Machine-learning estimates, not calculations

cubic Laves phase LuIr₂(111) with a cubic YZn(111) overlayer
functional: surrogate r2SCAN+rVV10
work per unit area to separate the interface into two free surfaces: 4.83 J m⁻²

orthorhombic SrSn(010) with a hexagonal Nb₅N₆(101̄2) overlayer
functional: surrogate r2SCAN+rVV10
work per unit area to separate the interface into two free surfaces: 1.23 J m⁻²

cubic MgAu(111) with a L12-ordered CuAu₃(100) overlayer
functional: surrogate r2SCAN+rVV10
work per unit area to separate the interface into two free surfaces: 2.68 J m⁻²

hexagonal Ta₅N₆(0001) with a body-centered cubic W(111) overlayer
functional: surrogate r2SCAN+rVV10
work per unit area to separate the interface into two free surfaces: 3.63 J m⁻²

rhombohedral BaSiF₆(112̄0) with an α-GaGeTe(0001) overlayer
functional: surrogate r2SCAN+rVV10
work per unit area to separate the interface into two free surfaces: 0.2 J m⁻²

C2/m TaSb2(20-1) on R-3m PdCoO2(01-15)
functional: surrogate r2SCAN+rVV10
work per unit area to separate the interface into two free surfaces: 2.37 J m⁻²

cubic ZnTe(111)A with a fluorite-type RaF₂(111) overlayer
functional: surrogate r2SCAN+rVV10
work per unit area to separate the interface into two free surfaces: 0.79 J m⁻²

P6222 NbGe2(0001) on F-43m InP(100)
functional: surrogate r2SCAN+rVV10
remark: this method failed a lab check: work of separation
work per unit area to separate the interface into two free surfaces: 2.06 J m⁻²